{"formula": "monolayer antimonene on NbN(100)", "xc": "ML-r²SCAN+rVV10", "unrelaxed work of separation W_sep [J/m²]": 1.39}
{"formula": "monolayer ZrS2 on Ga(010)", "xc": "ML-r²SCAN+rVV10", "unrelaxed work of separation W_sep [J/m²]": 0.86}
{"formula": "Os (0001)/1L-GaTe", "xc": "ML-r²SCAN+rVV10", "unrelaxed work of separation W_sep [J/m²]": 1.24}
{"formula": "monolayer MoSi2N4 on Cu(100)", "xc": "ML-r²SCAN+rVV10", "unrelaxed work of separation W_sep [J/m²]": 0.50}
{"formula": "Pb (110)/1L-Bi2Te3", "xc": "ML-r²SCAN+rVV10", "unrelaxed work of separation W_sep [J/m²]": 0.45}
{"formula": "VSe2/1L-BiOBr", "xc": "ML-r²SCAN+rVV10", "unrelaxed work of separation W_sep [J/m²]": 0.24}
{"formula": "monolayer BiOI on Ca2N", "xc": "ML-r²SCAN+rVV10", "unrelaxed work of separation W_sep [J/m²]": 1.36}
{"formula": "1T-TaS2/1L-MoSi2N4", "xc": "ML-r²SCAN+rVV10", "unrelaxed work of separation W_sep [J/m²]": 0.31}
{"formula": "ZrC (100)/1L-MoS2", "xc": "ML-r²SCAN+rVV10", "unrelaxed work of separation W_sep [J/m²]": 0.58}
{"formula": "IrO2 (110)/1L-α-In2Se3 (tetrahedral In down)", "xc": "ML-r²SCAN+rVV10", "unrelaxed work of separation W_sep [J/m²]": 1.08}
{"formula": "VS2/1L-BiOI", "xc": "ML-r²SCAN+rVV10", "unrelaxed work of separation W_sep [J/m²]": 0.26}
{"formula": "Pd (111)/1L-arsenene", "xc": "ML-r²SCAN+rVV10", "unrelaxed work of separation W_sep [J/m²]": 2.00}
{"formula": "Ru (11-20)/1L-HfSe2", "xc": "ML-r²SCAN+rVV10", "unrelaxed work of separation W_sep [J/m²]": 2.11}
{"formula": "Cu (111)/1L-MoS2", "xc": "ML-r²SCAN+rVV10", "unrelaxed work of separation W_sep [J/m²]": 1.00}
{"formula": "monolayer ZrSe3 on Zn(10-10)", "xc": "ML-r²SCAN+rVV10", "unrelaxed work of separation W_sep [J/m²]": 0.66}
{"formula": "Al (111)/1L-MoSi2N4", "xc": "ML-r²SCAN+rVV10", "unrelaxed work of separation W_sep [J/m²]": 0.32}